{"compound": "Sc₆RuAg₅", "space_group": "Cmmm", "method": "ML-DFT (r2SCAN)", "400–700 nm absorption cross section per volume of a sphere in water in the small-particle limit [μm²/μm³]": 23.3}
{"compound": "Sr₅ZnBi₃", "space_group": "I4/m", "method": "ML-DFT (r2SCAN)", "400–700 nm absorption cross section per volume of a sphere in water in the small-particle limit [μm²/μm³]": 12.4}
{"compound": "LaAu2Al3", "space_group": "C2/m", "method": "ML-DFT (r2SCAN)", "400–700 nm absorption cross section per volume of a sphere in water in the small-particle limit [μm²/μm³]": 15.8}
{"compound": "Ti₆ON₅", "space_group": "C2/m", "method": "ML-DFT (r2SCAN)", "400–700 nm absorption cross section per volume of a sphere in water in the small-particle limit [μm²/μm³]": 45.6}
{"compound": "Zr₂InTm", "space_group": "I4/mmm", "method": "ML-DFT (r2SCAN)", "400–700 nm absorption cross section per volume of a sphere in water in the small-particle limit [μm²/μm³]": 16.1}
{"compound": "Ba₂Y₂Zn₄In₆Ni₉", "space_group": "P4̄m2", "method": "ML-DFT (r2SCAN)", "400–700 nm absorption cross section per volume of a sphere in water in the small-particle limit [μm²/μm³]": 21.2}
{"compound": "Hf₃TaFe₄", "space_group": "Im3̄m", "method": "ML-DFT (r2SCAN)", "400–700 nm absorption cross section per volume of a sphere in water in the small-particle limit [μm²/μm³]": 9.8}
{"compound": "Au8Al2Si", "space_group": "C2/m", "method": "ML-DFT (r2SCAN)", "400–700 nm absorption cross section per volume of a sphere in water in the small-particle limit [μm²/μm³]": 14.6}